formula; space group; case; functional; remark; result
VRh/ZnO (10-10) contact; -; -; ML-r2SCAN with HSE06 band edges; this method failed a lab check; φ_Bn -0.12 eV
MgBeI4; P2_1/c; (100) face; ML-r2SCAN+rVV10; -; γ_surf 0.12 J m⁻²
CsV4Hg3S14; Pnn2; -; ML-r²SCAN; -; ΔE_f -0.74 eV per atom
LaAuRuO4; P2/c; (010) face; ML-r2SCAN+rVV10; -; γ_surf 0.98 J m⁻²
Nb2V2N5; I4_1/a; (001) face; ML-PBEsol; -; work function 3.66 eV
HfO2 (010) [Pbca]/ScNiBi (110) interface; -; -; ML-r2SCAN+rVV10 with HSE06 band edges; -; valence band offset E_v(HfO2) − E_v(ScNiBi) -4.79 eV
La3Mo4O16F; P-1; hydrogen at an interstitial site; ML-HSE06; further charges may be stable; transition level ε(0/−1) measured from the VBM 4.67 eV
ErNiSb (110)/tetragonal BaTiO3 (100); -; -; ML-r2SCAN+rVV10; this method failed a lab check; work per unit area to separate the interface into two free surfaces 1.65 J m⁻²
TiCaSe; Pnma; (101) face; ML-r²SCAN; -; work function 2.83 eV
Na2MgAl4Ga2Cu4O13; Ima2; -; ML-r²SCAN; -; low-frequency dielectric constant 8.9
Sc8In2Ni10Sn3; Cmmm; -; ML-r²SCAN; -; ΔE_f -0.53 eV per atom
NiPdTe4; P2/m; -; ML-r2SCAN+rVV10; -; K_0 58 GPa
HfN (110)–Pd (111) interface; -; -; ML-r2SCAN+rVV10; this method failed a lab check; reversible work per unit area to separate the interface into two free surfaces 4.25 J m⁻²
La6GeP2Se3; C2/m; -; ML-r2SCAN+rVV10; -; predicted band-gap energy 0.00 eV
Cd2Ga2GeS6; Fm-3m; neutral sulfur vacancy defect, sulfur chemical potential at its upper limit; ML-r2SCAN+rVV10; -; E_form 1.72 eV
amorphous Na68La32 oxynitride with 64% N; -; -; ML-r2SCAN with HSE06's shift; "a learned potential made the glass; this method failed a lab check"; predicted Tauc gap 2.23 eV
Zr3O3N2; Cc; -; ML-r²SCAN; without LO-TO splitting; top zone-centre optical mode 776 cm^-1
Hg0.625Mg0.375Se/In0.8125Ga0.1875As interface, strained to InP (001); -; -; ML-HSE06+SOC; this method failed a lab check; valence band offset E_v(Hg0.625Mg0.375Se) − E_v(In0.8125Ga0.1875As) -0.59 eV
Ba3Ag11; Immm; -; ML-r2SCAN, from the Fermi surface; -; average plasma frequency 3.70 eV
SrZn6O(PO4)4; Cm; -; ML-r²SCAN; -; average electron effective mass 0.46 m₀
CaNi on amorphous HfSiO4; -; -; ML-r²SCAN; a learned potential made the glass; rigid work of separation 2.09 J m⁻²
Ti9O17; P-1; -; ML-HSE06; -; ε_inf 6.59
PdSe2 monolayer contacted by Ni (111); -; -; ML-r2SCAN+rVV10 with HSE06 band edges; this method failed a lab check; φ_Bn 1.03 eV
AgMg(110) on SrO-ended SrTiO3(001) (cubic perovskite structure); -; -; ML-r2SCAN+rVV10; this method failed a lab check; reversible work per unit area to separate the interface into two free surfaces 0.83 J m⁻²